formula & space group & method & hole polaron binding [meV] \\
\hline
AuZnGaSe3 & P-1 & ML-r²SCAN & 21 \\